Estimates from a network trained on simulations for possibly hypothetical materials (not first-principles results)

[ML-HSE06+SOC] InxAl1−xP (x = 0.5)/In0.0625Al0.25Ga0.6875P heterojunction on a (001) GaAs substrate (remark: this method failed a lab check): valence band offset Ev(In0.5Al0.5P) − Ev(In0.0625Al0.25Ga0.6875P) = -0.31 eV
[ML-HSE06+SOC] In0.1875Al0.8125Sb/InAs on AlSb(001) (remark: this method failed a lab check): valence band offset Ev(In0.1875Al0.8125Sb) − Ev(InAs) = 0.24 eV
[ML-HSE06+SOC] InAs/InxGa1−xAs (x = 0.625) heterojunction on a (001) GaAs substrate (remark: this method failed a lab check): valence band offset Ev(InAs) − Ev(In0.625Ga0.375As) = 0.12 eV
[ML-HSE06+SOC] InxAl1−xP (x = 0.375)/AlxGa1−xAs (x = 0.6875) heterojunction on a (001) GaAs substrate (remark: this method failed a lab check): valence band offset Ev(In0.375Al0.625P) − Ev(Al0.6875Ga0.3125As) = -0.44 eV
[ML-HSE06+SOC] Si1−xSnx (x = 0.125)/Hg0.5Zn0.25Cd0.25S0.1875Se0.8125 heterojunction on a (001) GaAs substrate (remark: this method failed a lab check): valence band offset Ev(Si0.875Sn0.125) − Ev(Hg0.5Zn0.25Cd0.25S0.1875Se0.8125) = 0.43 eV
[ML-HSE06+SOC] In0.6875Al0.3125As0.75Sb0.25/In0.125Al0.6875Ga0.1875Sb heterojunction on a (001) GaSb substrate (remark: this method failed a lab check): valence band offset Ev(In0.6875Al0.3125As0.75Sb0.25) − Ev(In0.125Al0.6875Ga0.1875Sb) = -0.28 eV
[ML-HSE06+SOC] InAs1−xSbx (x = 0.125)/InxAl1−xSb (x = 0.0625) heterojunction on a (110) InAs substrate (remark: this method failed a lab check): valence band offset Ev(InAs0.875Sb0.125) − Ev(In0.0625Al0.9375Sb) = -0.15 eV
[ML-HSE06+SOC] In0.625Ga0.375As0.75Sb0.25/InxAl1−xSb (x = 0.25) heterojunction on a (001) In0.1875Ga0.8125Sb substrate (remark: this method failed a lab check): valence band offset Ev(In0.625Ga0.375As0.75Sb0.25) − Ev(In0.25Al0.75Sb) = 0.03 eV
[ML-HSE06+SOC] AlxGa1−xAs (x = 0.0625)/Ge heterojunction on a (001) Zn0.3125Mg0.6875S substrate (remark: this method failed a lab check): valence band offset Ev(Al0.0625Ga0.9375As) − Ev(Ge) = -0.64 eV
[ML-HSE06+SOC] Al0.1875Ga0.8125As0.625P0.375/In0.4375Ga0.5625As0.75Sb0.25 heterojunction on a (001) GaAs substrate (remark: this method failed a lab check): valence band offset Ev(Al0.1875Ga0.8125As0.625P0.375) − Ev(In0.4375Ga0.5625As0.75Sb0.25) = -0.76 eV
[ML-HSE06+SOC] In0.375Al0.625As0.5625P0.4375/In0.25Al0.75As0.5625Sb0.4375 heterojunction on a (001) InP substrate (remark: this method failed a lab check): valence band offset Ev(In0.375Al0.625As0.5625P0.4375) − Ev(In0.25Al0.75As0.5625Sb0.4375) = -0.52 eV
[ML-HSE06+SOC] In0.125Al0.5625Ga0.3125P/AlAs1−xPx (x = 0.625) heterojunction on a (001) GaP substrate (remark: this method failed a lab check): valence band offset Ev(In0.125Al0.5625Ga0.3125P) − Ev(AlAs0.375P0.625) = 0.01 eV
[ML-HSE06+SOC] GaAs1−xSbx (x = 0.8125)/GaP1−xSbx (x = 0.875) heterojunction on a (110) GaSb substrate (remark: this method failed a lab check): valence band offset Ev(GaAs0.1875Sb0.8125) − Ev(GaP0.125Sb0.875) = 0.00 eV
[ML-HSE06+SOC] In0.125Ga0.875As0.5P0.5/Al0.3125Ga0.6875As0.25P0.75 heterojunction on a (001) InAs substrate (remark: this method failed a lab check): valence band offset Ev(In0.125Ga0.875As0.5P0.5) − Ev(Al0.3125Ga0.6875As0.25P0.75) = 0.16 eV
[ML-HSE06+SOC] In0.375Ga0.625As0.875P0.125/In0.3125Al0.6875As on GaAs(110) (remark: this method failed a lab check): valence band offset Ev(In0.375Ga0.625As0.875P0.125) − Ev(In0.3125Al0.6875As) = 0.31 eV
[ML-HSE06+SOC] Al0.5Ga0.5As0.8125P0.1875/In0.1875Al0.5Ga0.3125As0.375P0.625 heterojunction on a (001) GaAs substrate (remark: this method failed a lab check): valence band offset Ev(Al0.5Ga0.5As0.8125P0.1875) − Ev(In0.1875Al0.5Ga0.3125As0.375P0.625) = 0.18 eV
[ML-HSE06+SOC] GaAs0.25Sb0.75/AlAs0.25Sb0.75 on GaSb(110) (remark: this method failed a lab check): valence band offset Ev(GaAs0.25Sb0.75) − Ev(AlAs0.25Sb0.75) = 0.48 eV
[ML-HSE06+SOC] Ge/In0.375Al0.375Ga0.25P heterojunction on a (001) GaAs substrate (remark: this method failed a lab check): valence band offset Ev(Ge) − Ev(In0.375Al0.375Ga0.25P) = 1.22 eV
[ML-HSE06+SOC] AlxGa1−xSb (x = 0.6875)/In0.5Al0.375Ga0.125As0.875P0.125 heterojunction on a (001) In0.875Al0.125As substrate (remark: this method failed a lab check): valence band offset Ev(Al0.6875Ga0.3125Sb) − Ev(In0.5Al0.375Ga0.125As0.875P0.125) = 0.53 eV
[ML-HSE06+SOC] Hg0.375Cd0.125Mg0.5S/AlAs1−xSbx (x = 0.4375) heterojunction on a (110) InP substrate (remark: this method failed a lab check): valence band offset Ev(Hg0.375Cd0.125Mg0.5S) − Ev(AlAs0.5625Sb0.4375) = -1.48 eV
[ML-HSE06+SOC] GaAs1−xSbx (x = 0.25)/GaAs1−xPx (x = 0.5) heterojunction on a (110) GaAs0.125P0.875 substrate (remark: this method failed a lab check): valence band offset Ev(GaAs0.75Sb0.25) − Ev(GaAs0.5P0.5) = 0.79 eV
[ML-HSE06+SOC] Hg0.125Mg0.875S0.75Te0.25/InxGa1−xP (x = 0.3125) heterojunction on a (110) GaAs substrate (remark: this method failed a lab check): valence band offset Ev(Hg0.125Mg0.875S0.75Te0.25) − Ev(In0.3125Ga0.6875P) = -0.58 eV
[ML-HSE06+SOC] AlxGa1−xN (x = 0.1875)/InxGa1−xN (x = 0.1875) heterojunction on a (0001) GaN substrate (remark: this method failed a lab check): valence band offset Ev(Al0.1875Ga0.8125N) − Ev(In0.1875Ga0.8125N) = -0.37 eV
[ML-HSE06+SOC] InxGa1−xAs (x = 0.4375)/AlAs1−xSbx (x = 0.4375) heterojunction on a (001) GaSb substrate (remark: this method failed a lab check): valence band offset Ev(In0.4375Ga0.5625As) − Ev(AlAs0.5625Sb0.4375) = 0.19 eV
[ML-HSE06+SOC] InxAl1−xSb (x = 0.125)/InxAl1−xAs (x = 0.6875) heterojunction on a (001) InAs substrate (remark: this method failed a lab check): valence band offset Ev(In0.125Al0.875Sb) − Ev(In0.6875Al0.3125As) = 0.41 eV
[ML-HSE06+SOC] In0.375Ga0.625As0.875Sb0.125/AlxGa1−xSb (x = 0.5625) heterojunction on a (001) InP substrate (remark: this method failed a lab check): valence band offset Ev(In0.375Ga0.625As0.875Sb0.125) − Ev(Al0.5625Ga0.4375Sb) = -0.45 eV
[ML-HSE06+SOC] InP/Zn0.1875Mg0.8125Se on GaAs(001) (remark: this method failed a lab check): valence band offset Ev(InP) − Ev(Zn0.1875Mg0.8125Se) = 1.22 eV
[ML-HSE06+SOC] GaAs/Al0.75Ga0.25As0.5P0.5 heterojunction on a (001) GaAs substrate (remark: this method failed a lab check): valence band offset Ev(GaAs) − Ev(Al0.75Ga0.25As0.5P0.5) = 0.60 eV
[ML-HSE06+SOC] In0.6875Ga0.3125As/In0.3125Al0.6875As0.5P0.5 on InP(001) (remark: this method failed a lab check): valence band offset Ev(In0.6875Ga0.3125As) − Ev(In0.3125Al0.6875As0.5P0.5) = 0.45 eV
[ML-HSE06+SOC] CdS1−xTex (x = 0.9375)/ZnxMg1−xTe (x = 0.375) heterojunction on a (001) CdTe substrate (remark: this method failed a lab check): valence band offset Ev(CdS0.0625Te0.9375) − Ev(Zn0.375Mg0.625Te) = 0.31 eV
[ML-HSE06+SOC] InxGa1−xAs (x = 0.875)/Al0.5625Ga0.4375As0.5625P0.4375 heterojunction on a (001) InP substrate (remark: this method failed a lab check): valence band offset Ev(In0.875Ga0.125As) − Ev(Al0.5625Ga0.4375As0.5625P0.4375) = 0.33 eV
[ML-HSE06+SOC] In0.0625Al0.9375As0.25Sb0.75/AlxGa1−xSb (x = 0.0625) heterojunction on a (001) InAs substrate (remark: this method failed a lab check): valence band offset Ev(In0.0625Al0.9375As0.25Sb0.75) − Ev(Al0.0625Ga0.9375Sb) = -0.52 eV